Rough figures, taken from calculations and perturbed at random.

The entry for a defect pair of substitutional Zr on the Si site and substitutional Zr on the Si site in α-quartz silica records the approximate DFT-r2SCAN pair binding energy (positive means attraction) for (Zr(Si)-Zr(Si))⁻ formed from Zr(Si)⁻ + Zr(Si)⁰ as about 0.5 eV.
The predicted pair binding energy (positive means attraction) for p-type limit, E_F = E_v for a defect pair of substitutional Be on the In site and substitutional Zn on the In site in zinc-blende indium phosphide (remark: the host may rearrange around Be_In–Zn_In(0)), using approximate DFT-HSE06, is about 0.39 eV.
For a defect pair of substitutional N on the O site and substitutional N on the O site in argutite (germanium dioxide), the pair binding energy (positive means attraction) for (N(O)-N(O))²⁻ formed from N(O)⁻ + N(O)⁻ expected from approximate PBE0 is -0.11 eV.
In approximate DFT-HSE06, the pair binding energy (positive means attraction) for Fermi level at the host's own trapped hole's level associated with a defect pair of substitutional F on the O site and substitutional Hf on the Zr site in m-zirconia is -0.09 eV.
For reference, the approximate DFT-HSE06 pair binding energy (positive means attraction) for (B(Si)-Ge(Si))³⁻ formed from B(Si)⁻ + Ge(Si)⁻ + e⁻ for a defect pair of substitutional B on the Si site and substitutional Ge on the Si site in quartz (silica) (P3_221) (remark: the host may rearrange around B_Si–Ge_Si(-3); some electrons of B_Si–Ge_Si(-3) may be the host's own; B_Si–Ge_Si(-3) may not be converged) is about 0.79 eV.
Approximate DFT-HSE06 predicts the pair binding energy (positive means attraction) for (N(O)-W(In))²⁺ formed from N(O)⁻ + W(In)³⁺ for a defect pair of substitutional N on the O site and substitutional W on the In site in cubic indium oxide to be 2.05 eV.
Q: What is the approximate DFT-r2SCAN pair binding energy (positive means attraction) for (Al(Zr)-F(O))⁺ formed from Al(Zr)⁰ + F(O)⁺ for Al on Zr's site next to F on O's site in HfZrO4 (Pc, an ordered alloy)? A: 0.51 eV.
